Approximate values from a learned model for materials that may not exist.

Co3Zn4 in R-3
functional: ML-r²SCAN
interband ε2 at 1 eV: 27.0

AsCu4Ge3La2 in P4mm
functional: ML-r²SCAN
interband ε2 at 1 eV: 26.0

LaPd9Rh2Ru3Tc9 in C2
functional: ML-r²SCAN
interband ε2 at 1 eV: 72

PdZn7 in Fm-3m
functional: ML-r²SCAN
interband ε2 at 1 eV: 39.6

Au2IrSn in I4/mmm
functional: ML-r²SCAN
interband ε2 at 1 eV: 25.9

CoIn3Y4 in P4/mmm
functional: ML-r²SCAN
interband ε2 at 1 eV: 25.7

Ta11Ti in Cmmm
functional: ML-r²SCAN
interband ε2 at 1 eV: 14.0

LaLi2Zn4 in Cmmm
functional: ML-r²SCAN
interband ε2 at 1 eV: 35.0

YZnRhIn in F-43m
functional: ML-r²SCAN
interband ε2 at 1 eV: 26.5

AuPdPtSn2 in P4/nmm
functional: ML-r²SCAN
interband ε2 at 1 eV: 41.9

TiBe3Cr2B3 in P63/mmc
functional: ML-r²SCAN
interband ε2 at 1 eV: 36.0

ErMg5Ni2 in Immm
functional: ML-r²SCAN
interband ε2 at 1 eV: 32.2

La3Ag2Zn2Si4 in Immm
functional: ML-r²SCAN
interband ε2 at 1 eV: 21.4

MgS8Y6 in Fm-3m
functional: ML-r²SCAN
interband ε2 at 1 eV: 2.53

In2PdPt in P4/mmm
functional: ML-r²SCAN
interband ε2 at 1 eV: 5.06

CuPd5Pt2 in I4/mmm
functional: ML-r²SCAN
interband ε2 at 1 eV: 50.6

AgCaNiPt in P4/nmm
functional: ML-r²SCAN
interband ε2 at 1 eV: 32.6

BiPt20Sb7Sr4 in P2/m
functional: ML-r²SCAN
interband ε2 at 1 eV: 37.2

Ag2Au4Cs3Rh4Sr in P-6m2
functional: ML-r²SCAN
interband ε2 at 1 eV: 16.3

GaGeLa in P3m1
functional: ML-r²SCAN
interband ε2 at 1 eV: 32.0

Co2SnZn in Fm-3m
functional: ML-r²SCAN
interband ε2 at 1 eV: 20.1

GaW2 in P-3m1
functional: ML-r²SCAN
interband ε2 at 1 eV: 19.4

Ga3InSr in Cmcm
functional: ML-r²SCAN
interband ε2 at 1 eV: 24.5

In3Mg4Pd2 in C2/m
functional: ML-r²SCAN
interband ε2 at 1 eV: 44.2